A fitted model's guesses for known or invented materials (not simulated directly):

Task: estimate the ML-r2SCAN+rVV10 with HSE06 band edges result for RbCaF<sub>3</sub>(110) [Pm-3m] with a Mg(0001) [P6<sub>3</sub>/mmc] overlayer, lattice match 2 (remark: this method failed a lab check).
Answer: E<sub>c</sub> − E<sub>F</sub> at the interface 1.8 eV

Q: What does ML-r2SCAN+rVV10 with HSE06 band edges give for MgAl<sub>2</sub>Se<sub>4</sub>(0001) [R-3m] with a ScTe(10-13) [P6<sub>3</sub>/mmc] overlayer (remark: this method failed a lab check)?
A: The E<sub>c</sub> − E<sub>F</sub> at the interface is 0.0 eV.

Q: What does ML-r2SCAN+rVV10 with HSE06 band edges give for R-3m Sb(0001) on Fdd2 PdF4(100) (remark: this method failed a lab check)?
A: The E<sub>c</sub> − E<sub>F</sub> at the interface is 0.8 eV.

Q: What does ML-r2SCAN+rVV10 with HSE06 band edges give for Cs<sub>2</sub>HgO<sub>2</sub>(001) [I4/mmm] with a TiC(100) [Fm-3m] overlayer (remark: this method failed a lab check)?
A: The E<sub>c</sub> − E<sub>F</sub> at the interface is 2.7 eV.

Task: estimate the ML-r2SCAN+rVV10 with HSE06 band edges result for Cmce Ga(001) on Pnma BaCl2(100) (remark: this method failed a lab check).
Answer: E<sub>c</sub> − E<sub>F</sub> at the interface 2.3 eV

Q: What does ML-r2SCAN+rVV10 with HSE06 band edges give for InAs(110) [F-43m] with a MgAu(110) [Pm-3m] overlayer (remark: this method failed a lab check)?
A: The E<sub>c</sub> − E<sub>F</sub> at the interface is -0.4 eV.

Q: What does ML-r2SCAN+rVV10 with HSE06 band edges give for Immm Nb3B4(001) on R-3 MnTiO3(01-12) (remark: this method failed a lab check)?
A: The E<sub>c</sub> − E<sub>F</sub> at the interface is 1.1 eV.

Q: What does ML-r2SCAN+rVV10 with HSE06 band edges give for Fm-3m Pt(100) on Pbcn MgNb2O6(010), fit 2 (remark: this method failed a lab check)?
A: The E<sub>c</sub> − E<sub>F</sub> at the interface is 1.9 eV.

Task: estimate the ML-r2SCAN+rVV10 with HSE06 band edges result for BaSrTi<sub>2</sub>O<sub>6</sub>(110) [I4mm] [perovskite (100)] with a MoP(10-10) [P-6m2] overlayer (remark: this method failed a lab check).
Answer: E<sub>c</sub> − E<sub>F</sub> at the interface 0.6 eV

Q: What does ML-r2SCAN+rVV10 with HSE06 band edges give for Ba<sub>3</sub>GeO(010) [Pnma] with a TiTe<sub>2</sub>(0001) [P-3m1] overlayer (remark: this method failed a lab check)?
A: The E<sub>c</sub> − E<sub>F</sub> at the interface is 0.6 eV.

Task: estimate the ML-r2SCAN+rVV10 with HSE06 band edges result for Fd-3m LiGa(111) on Pnma BaCu2Se2(001) (remark: this method failed a lab check).
Answer: E<sub>c</sub> − E<sub>F</sub> at the interface 1.0 eV

Task: estimate the ML-r2SCAN+rVV10 with HSE06 band edges result for Pm-3m ErMg(100) on Cmm2 V2MoO8(010) (remark: this method failed a lab check; 4f levels left out).
Answer: E<sub>c</sub> − E<sub>F</sub> at the interface -0.2 eV

Task: estimate the ML-r2SCAN+rVV10 with HSE06 band edges result for Si<sub>2</sub>N<sub>2</sub>O(010) [Cmc2<sub>1</sub>] with a CoB(001) [Pnma] overlayer (remark: this method failed a lab check).
Answer: E<sub>c</sub> − E<sub>F</sub> at the interface 4.2 eV

Task: estimate the ML-r2SCAN+rVV10 with HSE06 band edges result for Im-3m Nb(110) on P41212 TeO2(101), fit 2 (remark: this method failed a lab check).
Answer: E<sub>c</sub> − E<sub>F</sub> at the interface 1.5 eV

Q: What does ML-r2SCAN+rVV10 with HSE06 band edges give for Cu<sub>3</sub>TaSe<sub>4</sub>(110) [P-43m] with an Au(110) [Fm-3m] overlayer (remark: this method failed a lab check)?
A: The E<sub>c</sub> − E<sub>F</sub> at the interface is 1.3 eV.

Task: estimate the ML-r2SCAN+rVV10 with HSE06 band edges result for Cmcm TiSi2(010) on P63/mmc Sc2O2S(0001) (remark: this method failed a lab check).
Answer: E<sub>c</sub> − E<sub>F</sub> at the interface 0.7 eV

Q: What does ML-r2SCAN+rVV10 with HSE06 band edges give for P6/mmm TiB2(0001) on C2/c Al2Ge2O7(11-1) (remark: this method failed a lab check)?
A: The E<sub>c</sub> − E<sub>F</sub> at the interface is 0.9 eV.

Task: estimate the ML-r2SCAN+rVV10 with HSE06 band edges result for P63/mmc C(0001) on C2/c PrNbO4(010), fit 3 (remark: this method failed a lab check; 4f levels left out).
Answer: E<sub>c</sub> − E<sub>F</sub> at the interface 1.7 eV

Q: What does ML-r2SCAN+rVV10 with HSE06 band edges give for Zr<sub>2</sub>N<sub>2</sub>S(0001) [P6<sub>3</sub>/mmc] with a MgPd(110) [Pm-3m] overlayer (remark: this method failed a lab check)?
A: The E<sub>c</sub> − E<sub>F</sub> at the interface is -0.1 eV.

Q: What does ML-r2SCAN+rVV10 with HSE06 band edges give for I4/mmm WSi2(110) on P-3m1 CaCd2P2(0001) (remark: this method failed a lab check)?
A: The E<sub>c</sub> − E<sub>F</sub> at the interface is 0.8 eV.

Q: What does ML-r2SCAN+rVV10 with HSE06 band edges give for Au<sub>2</sub>O<sub>3</sub>(110) [Fdd2] with a HfSiS(001) [P4/nmm] overlayer (remark: this method failed a lab check)?
A: The E<sub>c</sub> − E<sub>F</sub> at the interface is 1.1 eV.

Task: estimate the ML-r2SCAN+rVV10 with HSE06 band edges result for Pm-3m ScPd3(110) on Fm-3m MgO(100), fit 2 (remark: this method failed a lab check).
Answer: E<sub>c</sub> − E<sub>F</sub> at the interface 3.1 eV

Task: estimate the ML-r2SCAN+rVV10 with HSE06 band edges result for Pm-3m CoAl(110) on Fm-3m SrTe(100) (remark: this method failed a lab check).
Answer: E<sub>c</sub> − E<sub>F</sub> at the interface 0.6 eV

Task: estimate the ML-r2SCAN+rVV10 with HSE06 band edges result for InVO<sub>4</sub>(011) [Cmcm] with a Tc(10-11) [P6<sub>3</sub>/mmc] overlayer (remark: this method failed a lab check).
Answer: E<sub>c</sub> − E<sub>F</sub> at the interface 1.0 eV

Q: What does ML-r2SCAN+rVV10 with HSE06 band edges give for CaCrO<sub>4</sub>(100) [I4<sub>1</sub>/amd] with a Fe(110) [Im-3m] overlayer (remark: this method failed a lab check)?
A: The E<sub>c</sub> − E<sub>F</sub> at the interface is 0.3 eV.

Q: What does ML-r2SCAN+rVV10 with HSE06 band edges give for P-6m2 ZrTe(10-10) on P2/c YTaO4(010), fit 2 (remark: this method failed a lab check)?
A: The E<sub>c</sub> − E<sub>F</sub> at the interface is 1.8 eV.

Q: What does ML-r2SCAN+rVV10 with HSE06 band edges give for InP(110) [F-43m] with a TiRe(100) [Pm-3m] overlayer (remark: this method failed a lab check)?
A: The E<sub>c</sub> − E<sub>F</sub> at the interface is 0.4 eV.

Task: estimate the ML-r2SCAN+rVV10 with HSE06 band edges result for Sr<sub>3</sub>As<sub>4</sub>(110) [Fdd2] with a LaPb<sub>3</sub>(100) [Pm-3m] overlayer (remark: this method failed a lab check).
Answer: E<sub>c</sub> − E<sub>F</sub> at the interface 0.2 eV

Q: What does ML-r2SCAN+rVV10 with HSE06 band edges give for Fm-3m Al(110) on Fm-3m SrF2(110), fit 2 (remark: this method failed a lab check)?
A: The E<sub>c</sub> − E<sub>F</sub> at the interface is 2.0 eV.

Q: What does ML-r2SCAN+rVV10 with HSE06 band edges give for PdF<sub>4</sub>(110) [Fdd2] with a V<sub>3</sub>B<sub>4</sub>(001) [Immm] overlayer (remark: this method failed a lab check)?
A: The E<sub>c</sub> − E<sub>F</sub> at the interface is 0.9 eV.

Q: What does ML-r2SCAN+rVV10 with HSE06 band edges give for YF<sub>3</sub>(010) [Pnma] with a V<sub>2</sub>AlC(0001) [P6<sub>3</sub>/mmc] overlayer (remark: this method failed a lab check)?
A: The E<sub>c</sub> − E<sub>F</sub> at the interface is 3.1 eV.

Task: estimate the ML-r2SCAN+rVV10 with HSE06 band edges result for Ba<sub>2</sub>ZnSb<sub>2</sub>(010) [Ibam] with a NbGa<sub>3</sub>(112) [I4/mmm] overlayer (remark: this method failed a lab check).
Answer: E<sub>c</sub> − E<sub>F</sub> at the interface 0.1 eV